Machine-learning estimates, not calculations

TiGe2(010) on a Sn(100) substrate by surrogate r²SCAN+rVV10 → separation work 1.3 J/m²
Ca2AsI(10-14) on a SnTe(100) substrate by surrogate r²SCAN+rVV10 → separation work 0.89 J/m²
TmTl(110) on a GdAlO3(110) substrate by surrogate r²SCAN+rVV10 (remark: this method failed a lab check: work of separation) → separation work 1.85 J/m²
HfSi(001) on a RbTmO2(10-14) substrate by surrogate r²SCAN+rVV10 (remark: this method failed a lab check: work of separation) → separation work 1.51 J/m²
ScGe(001) on a HfGeO4(001) substrate by surrogate r²SCAN+rVV10 (remark: this method failed a lab check: work of separation) → separation work 1.88 J/m²
P6/mmm ZrB2(11-20) on Cm ScAl3N4(010) [wurtzite (11-20)] by surrogate r²SCAN+rVV10 (remark: this method failed a lab check: work of separation) → separation work 2.57 J/m²
Ba2Nb5O9(001) on a ScPd3(100) substrate by surrogate r²SCAN+rVV10 → separation work 2 J/m²
GeS(001) on a BeSe(100) substrate by surrogate r²SCAN+rVV10 → separation work 0.43 J/m²